# Estimates from a network trained on simulations for real and hypothetical materials (not calculations)

[ML-r²SCAN with HSE06's shift] amorphous 88.9SiO2-11.1Li2O (mol%) (remark: a learned potential made the glass; this method failed a lab check): real part of the refractive index at 633 nm = 1.491